Crystal; Space group; Functional; Remark; Result
rhombohedral BPH; R3m, rhombohedral; ML-r2SCAN; -; hole mass 0.60 m_e
cubic Sc₆HfSe₈; P4₃32, cubic; ML-r2SCAN; -; formation energy -1.79 eV/atom
monoclinic La₂AlO₄; P2₁/c, monoclinic; ML-HSE06; without LO-TO splitting; highest zone-center phonon frequency 771 cm-1
Be2TiO4; Fd-3m; ML-r2SCAN; -; static dielectric constant 11.9